Values estimated by a neural network for known or invented materials (not first-principles results):

Calculations on an In dopant on a Sn site (InSn) in CdSnP2 (space group I-42d) with ML-r2SCAN+rVV10 with HSE06 band edges (remark: further charges may be stable) yield a (+/0) level's depth below the conduction band minimum of 1.3 eV.
Calculations on Fr3PS4 (space group Pnma) (absolute temperature 300 K) with ML-r2SCAN+rVV10 yield a thermal-conductivity-weighted median phonon group velocity of 1.15 km/s.
Calculations on Ho3Mg3AlGaTe6 (space group P1) with ML-r2SCAN+rVV10 yield a reflectance (λ = 633 nm) of 33 %.
With ML-r2SCAN+rVV10 with HSE06 band edges, we obtain for an InP (110) (F-43m)/ZnGa2O4 (110) (Fd-3m) heterostructure, coincidence cell 2 a conduction band offset (InP relative to ZnGa2O4) of -0.5 eV.
Calculations on P21/c Co2Al9(001) on Imma MgB7(010), fit 4 with ML-r2SCAN+rVV10 yield an interface dipole potential step ΔV of 0.8 eV.
With ML-r2SCAN meta-GGA, we obtain for Th2Cr (space group I4/mcm) a 12 component of the elastic stiffness tensor in Voigt notation of 47 GPa.
With ML-r2SCAN meta-GGA, we obtain for Sr3Cu2Pt4 (space group C2/m) a daylight transmission at 10 nm thickness of 33 %.
Calculations on NaLiS (space group P4/nmm) (absolute temperature 300 K) with ML-r2SCAN meta-GGA yield a percentage of lattice thermal conductivity from wave-like tunnelling of 6.
With ML-r2SCAN meta-GGA, we obtain for Na3Ir(NBr2)6 (space group R-3m) a Fröhlich electron-phonon coupling parameter for holes of 5.
With ML-r2SCAN+U, we obtain for ZnFeAlO4 (space group Imma) an energy of zero-point lattice vibrations of 74 meV atom⁻¹.
Calculations on La14Ga6Fe7Co4Ni (space group Pm) with ML-r2SCAN meta-GGA yield a reflectance (λ = 650 nm) of 56 %.
With ML-r2SCAN+rVV10, we obtain for Ca5SbP2 (space group I4/mcm) a calculated density of 3.0 g/cm³.